compound	symmetry	theory	ε∞ (r2SCAN)
BaMgZnSi2As3N3	P21/c	ML-r2SCAN	7.24
Ag2Sc2SnS6	C2/m	ML-r2SCAN	7.00